## AgGe3In4Se11 (space group R-3m)
ML-r²SCAN+rVV10 results
predicted band-gap energy: 0.00 eV